Calculated results with some random noise added

A complex of N occupying one O site and the Al vacancy at nearest-neighbour separation in θ-Al2O3 was studied in approximate HSE06 (remark: N_O–v_Al(+4) may not be converged; N_O–v_Al can rearrange into a lower defect; the host may rearrange around v_Al(+1)), where its stabilization energy of the pair in N_O(+3) + v_Al(+1) → N_O–v_Al(+4) equals 6.34 eV. F on the O site next to Sc replacing a Hf atom in monoclinic HfO2 was studied in approximate HSE06, where its binding energy (positive if they attract) (Fermi level at the conduction band's bottom) equals 0.56 eV. Within approximate HSE06, Si on the C site paired with a N atom at an interstitial site in 4H-SiC (remark: Si_C–N_i can rearrange into a lower defect; N_i can rearrange into a lower defect) is found to have a binding energy for E_F pinned at the conduction band's bottom of -0.2 eV.